Estimates from a network trained on simulations for known or invented materials (not calculations)

- PdSe2O5 [C2/c, #15], carbon at the oxygen position: ML-r2SCAN+rVV10 with HSE06 band edges (remark: further charges may be stable) transition level above valence band (0/-1) 1.8 eV
- amorphous Cu50Ta45Si5: ML-r2SCAN (remark: a learned potential made the glass; the modulus is about 15% above a fully relaxed glass's) Young's modulus 128 GPa